Estimates, from a fitted model

For each compound: ML-estimated electronic dielectric constant; ML-estimated thermal conductivity k [W/(cm K)]; ML-estimated static dielectric constant
NdCaAsO5: 3.5, 0.0244, 13.4
TcI3: 7.2, 0.0104, 6.9
PtNiRb3F9: 2.3, 0.0124, 5.3
AlLaBaO4: 3.7, 0.0210, 18.9
potassium calcium fluoride (KCaF3): 1.9, 0.0444, 7.1
Co0.8075Ir0.0425Cr2Se4 (C2/m, No. 12): 14, 0.0207, 17.4
CaPr2S4: 6.7, 0.0147, 19.8
YGa0.15B0.85O3: 3.3, 0.0419, 11.5
Pr1.8Tb0.2O3: 4.2, 0.0210, 22.2
MnBi0.04Sb1.96Te4 (R-3m, No. 166): 32, 0.0122, 94
IF3: 2.9, 0.0114, 5.3
YbBiO3: 5.0, 0.0238, 30.2
NiSnB1.95Cr0.05O6: 3.4, 0.096, 8.4
Fe12Sr2Ba2O22 (R-3m, No. 166): 4.7, 0.0365, 16.2
Al0.76Ga0.24N: 4.4, 0.309, 9.1
Mg0.72Fe0.28O: 3.5, 0.095, 11.8